# Predictions of a model fitted to DFT for materials that may not exist (not calculations)

With ML-r²SCAN+rVV10, we obtain for 1L-SnO in contact with NbC(100) an unrelaxed interfacial cleavage energy of 0.66 J m-2.
With ML-r²SCAN+rVV10, we obtain for 1L-SnSe₂ in contact with HfN(100) an unrelaxed interfacial cleavage energy of 2.98 J m-2.
With ML-r²SCAN+rVV10, we obtain for 1L-SnO in contact with Re(0001) an unrelaxed interfacial cleavage energy of 1.65 J m-2.
With ML-r²SCAN+rVV10, we obtain for 1L-arsenene in contact with AuAl₂(111) an unrelaxed interfacial cleavage energy of 0.78 J m-2.
Calculations on 1L-α-In₂Se₃ (octahedral In down) in contact with HfSiS with ML-r²SCAN+rVV10 yield an unrelaxed interfacial cleavage energy of 0.33 J m-2.
Calculations on monolayer BiOCl on ZrC(100) with ML-r²SCAN+rVV10 yield an unrelaxed interfacial cleavage energy of 0.39 J m-2.
Calculations on 1L-α-In₂Se₃ (octahedral In down) in contact with Mo(111) with ML-r²SCAN+rVV10 yield an unrelaxed interfacial cleavage energy of 4.28 J m-2.
Calculations on monolayer WSi2N4 on Pb(110) with ML-r²SCAN+rVV10 yield an unrelaxed interfacial cleavage energy of 0.29 J m-2.
With ML-r²SCAN+rVV10, we obtain for 1L-ZrS₃ in contact with TaS₂ an unrelaxed interfacial cleavage energy of 0.28 J m-2.
Calculations on 1L-WSSe (Se side down) in contact with ZrC(100) with ML-r²SCAN+rVV10 yield an unrelaxed interfacial cleavage energy of 0.48 J m-2.
Calculations on 1L-α-In₂Se₃ (tetrahedral In down) in contact with VN(100) with ML-r²SCAN+rVV10 yield an unrelaxed interfacial cleavage energy of 0.42 J m-2.
With ML-r²SCAN+rVV10, we obtain for 1L-Sb₂Te₃ in contact with Hf(0001) an unrelaxed interfacial cleavage energy of 3.56 J m-2.
Calculations on monolayer ZrSe2 on Ag(111) with ML-r²SCAN+rVV10 yield an unrelaxed interfacial cleavage energy of 0.84 J m-2.
Calculations on 1L-MoTe₂ in contact with AuIn₂(111) with ML-r²SCAN+rVV10 yield an unrelaxed interfacial cleavage energy of 0.46 J m-2.
Calculations on 1L-PbI₂ in contact with Pd(110) with ML-r²SCAN+rVV10 yield an unrelaxed interfacial cleavage energy of 1.54 J m-2.
With ML-r²SCAN+rVV10, we obtain for 1L-ZrSe₂ in contact with TaN(100) an unrelaxed interfacial cleavage energy of 1.69 J m-2.
Calculations on monolayer MoSe2 on Ni(111) with ML-r²SCAN+rVV10 yield an unrelaxed interfacial cleavage energy of 1.24 J m-2.
With ML-r²SCAN+rVV10, we obtain for 1L-PtS₂ in contact with PdBi₂ an unrelaxed interfacial cleavage energy of 0.44 J m-2.
Calculations on 1L-phosphorene in contact with Sb(0001) with ML-r²SCAN+rVV10 yield an unrelaxed interfacial cleavage energy of 0.31 J m-2.
With ML-r²SCAN+rVV10, we obtain for 1L-SnSe₂ in contact with Bi(011̄2) an unrelaxed interfacial cleavage energy of 0.41 J m-2.
Calculations on 1L-SnSe₂ in contact with ZrSiTe with ML-r²SCAN+rVV10 yield an unrelaxed interfacial cleavage energy of 0.26 J m-2.
Calculations on 1L-Sb₂Te₃ in contact with Td-MoTe₂ with ML-r²SCAN+rVV10 yield an unrelaxed interfacial cleavage energy of 0.27 J m-2.
Calculations on 1L-phosphorene in contact with Os(0001) with ML-r²SCAN+rVV10 yield an unrelaxed interfacial cleavage energy of 3.72 J m-2.
With ML-r²SCAN+rVV10, we obtain for monolayer HfSe2 on 1T-TaS2 an unrelaxed interfacial cleavage energy of 0.27 J m-2.
With ML-r²SCAN+rVV10, we obtain for monolayer Bi2Te3 on Pt3Sn(111) an unrelaxed interfacial cleavage energy of 1.13 J m-2.
With ML-r²SCAN+rVV10, we obtain for 1L-GaTe in contact with Ag(110) an unrelaxed interfacial cleavage energy of 0.64 J m-2.
With ML-r²SCAN+rVV10, we obtain for 1L-h-BN in contact with TiTe₂ an unrelaxed interfacial cleavage energy of 0.25 J m-2.
Calculations on monolayer MoSSe (S side down) on Al(100) with ML-r²SCAN+rVV10 yield an unrelaxed interfacial cleavage energy of 0.49 J m-2.
With ML-r²SCAN+rVV10, we obtain for 1L-ZrS₂ in contact with Ag(100) an unrelaxed interfacial cleavage energy of 0.88 J m-2.
Calculations on 1L-HfS₂ in contact with Ta(110) with ML-r²SCAN+rVV10 yield an unrelaxed interfacial cleavage energy of 2.54 J m-2.
Calculations on monolayer α-In2Se3 (tetrahedral In down) on NiTe2 with ML-r²SCAN+rVV10 yield an unrelaxed interfacial cleavage energy of 0.27 J m-2.
Calculations on monolayer MoS2 on TaS2 with ML-r²SCAN+rVV10 yield an unrelaxed interfacial cleavage energy of 0.32 J m-2.